Estimates for ideal, clean interfaces

ML-r2SCAN+rVV10 gives P42/mnm SnO2(101) on Ibam SiSe2(100) a work of separation of 0.3 J/m².
ML-r2SCAN+rVV10 predicts that P4/nmm PrOI(001) on F-43m AlAs(100) has a work of separation of 0.35 J/m².
ML-r2SCAN+rVV10 gives P6422 TaSi2(0001) on P-3m1 SrZn2As2(10-11) (remark: this method failed a lab check: work of separation) a work of separation of 1.45 J/m².
ML-r2SCAN+rVV10 gives Pbam Ru5Si3(100) on I4/m Ti4O5(100) a work of separation of 3.58 J/m².
ML-r2SCAN+rVV10 gives P6/mmm NbAu2(10-11) on I41/amd Sn(110) a work of separation of 2.18 J/m².
ML-r2SCAN+rVV10 gives R-3m B6P(01-12) on P63/mmc LiNbO2(0001) a work of separation of 0.88 J/m².
ML-r2SCAN+rVV10 gives Im-3m Ta(110) on Pmmn Cu3Ge(100) a work of separation of 3.75 J/m².
ML-r2SCAN+rVV10 predicts that Co(0001) on WB(110) (α-MoB structure) (remark: this method has passed no lab check, and failed one on pairs that react) has a work of separation of 4.27 J/m².
ML-r2SCAN+rVV10 gives C2/m CuAl(11-2) on F-43m SiC(110) (remark: this method failed a lab check: work of separation) a work of separation of 2.81 J/m².
ML-r2SCAN+rVV10 gives Im-3m Na(110) on Pm-3m ScPt(110) a work of separation of 1.06 J/m².
ML-r2SCAN+rVV10 gives Im-3m Mo(110) on I4/m Zr5Te4(100) a work of separation of 1.92 J/m².
ML-r2SCAN+rVV10 gives Pm-3m YPt3(100) on P-6m2 MoP(10-11) a work of separation of 4.02 J/m².
ML-r2SCAN+rVV10 predicts that F-43m LiZnN(110) on Fm-3m GeTe(110) has a work of separation of 1 J/m².
ML-r2SCAN+rVV10 gives Pm-3m LuPd(110) on Pm-3m HoHg(110) a work of separation of 2.2 J/m².
ML-r2SCAN+rVV10 predicts that Im-3m Fe(110) on P4/mbm Nb3Si2(110) has a work of separation of 4.44 J/m².
ML-r2SCAN+rVV10 gives Pnma Sr2Sn(001) on Pnma CaZrO3(010) a work of separation of 1.13 J/m².